Cu<sub>2</sub>SnPtF<sub>12</sub> (P-31c) by ML-r2SCAN -> m<sub>h</sub> 10.4 m0
LaSm<sub>3</sub>Fe<sub>4</sub>O<sub>12</sub> (Pm) by ML-r2SCAN+U -> m<sub>h</sub> 1.89 m0